Cr2 Na3 Te6 Ti1 (space group C2/m) by ML-r²SCAN => estimated smallest direct band-gap energy Eg,dir 0.39 eV
Ba1 F12 Sc2 (space group P-4m2) by ML-r2SCAN+rVV10 shifted to the HSE06 gap => birefringence Δn at 589 nm 0.34